Estimates for ideal, clean interfaces

estimated r2SCAN+rVV10 gives Ag3Sn(001)/MgI2(0001) (remark: this method failed a lab check: work of separation) an interfacial work of separation of 0.25 J/m².
estimated r2SCAN+rVV10 predicts that Pm-3m ErMg(100) on Fm-3m NaF(100) (remark: this method failed a lab check: work of separation) has an interfacial work of separation of 0.5 J/m².
estimated r2SCAN+rVV10 predicts that Cu2ZnSnS4(001)/CaO(100) has an interfacial work of separation of 0.95 J/m².
estimated r2SCAN+rVV10 predicts that SrBiO3(10-1)/RbTmO2(10-14) has an interfacial work of separation of 0.86 J/m².
estimated r2SCAN+rVV10 gives P63/mmc Hf3Al3C5(0001) on Fm-3m ZrO2(111) (remark: this method failed a lab check: work of separation) an interfacial work of separation of 2.44 J/m².
estimated r2SCAN+rVV10 gives Pm-3n Nb3Sn(110) on Pca21 HfO2(100) (remark: this method failed a lab check: work of separation) an interfacial work of separation of 2.23 J/m².
estimated r2SCAN+rVV10 gives Ti5Al2C3(0001)/TlInSe2(100) (remark: this method failed a lab check: work of separation) an interfacial work of separation of 2.32 J/m².
estimated r2SCAN+rVV10 gives Pd3S(001)/bcc W(110) an interfacial work of separation of 3.9 J/m².